# ML estimates

Calculations on the In0.4375Ga0.5625As–Cd0.125Mg0.875S heterointerface on a (110) Ge substrate with ML-HSE06 + SOC (remark: this method failed a lab check) yield a VBO (In0.4375Ga0.5625As − Cd0.125Mg0.875S) of 2.52 eV.
With ML-r2SCAN meta-GGA, we obtain for monoclinic Hf4Nb2Pt6In4SnSb in #5 a Drude plasma energy ħΩ_p of 1.74 eV.